{"compound": "a-B₂O₃", "method": "ML-r2SCAN", "remark": "a learned potential made the glass", "zero-frequency dielectric constant": 3.67}
{"compound": "a-Nb₀.₈Hf₀.₁₄W₀.₀₆O₂.₄₆", "method": "ML-r2SCAN", "remark": "a learned potential made the glass", "zero-frequency dielectric constant": 20.6}
{"compound": "a-Si₀.₅₂Li₀.₃₂B₀.₁₆O₁.₄₄", "method": "ML-r2SCAN", "remark": "a learned potential made the glass", "zero-frequency dielectric constant": 5.21}
{"compound": "amorphous Ga30Si15Te31Se24", "method": "ML-r2SCAN", "remark": "a learned potential made the glass", "zero-frequency dielectric constant": 12.0}
{"compound": "a-In₀.₅₉Hf₀.₄₁O₁.₇₀₅", "method": "ML-r2SCAN", "remark": "a learned potential made the glass", "zero-frequency dielectric constant": 17.6}
{"compound": "a-Nb₀.₆₄Sr₀.₃₆O₁.₉₆", "method": "ML-r2SCAN", "remark": "a learned potential made the glass", "zero-frequency dielectric constant": 17.2}
{"compound": "amorphous B38Si34Zr28 oxide", "method": "ML-r2SCAN", "remark": "a learned potential made the glass", "zero-frequency dielectric constant": 7.19}
{"compound": "a-Zn₂₂.₄Hf₁₈.₄O₅₉.₂", "method": "ML-r2SCAN", "remark": "a learned potential made the glass", "zero-frequency dielectric constant": 16.7}
{"compound": "a-TaSiOxNy (Ta:Si = 63:37, O:N = 55:45)", "method": "ML-r2SCAN", "remark": "a learned potential made the glass", "zero-frequency dielectric constant": 16.2}
{"compound": "a-In₀.₆₈Sn₀.₁₇Ga₀.₀₇Zn₀.₀₈O₁.₅₄₅", "method": "ML-r2SCAN", "remark": "a learned potential made the glass", "zero-frequency dielectric constant": 15.6}
{"compound": "amorphous Si64C32H4 at 2.321 g/cm³", "method": "ML-r2SCAN", "remark": "a learned potential made the glass", "zero-frequency dielectric constant": 14.9}
{"compound": "a-BiSiOxNy (Bi:Si = 52:48, O:N = 78:22)", "method": "ML-r2SCAN", "remark": "a learned potential made the glass", "zero-frequency dielectric constant": 16.0}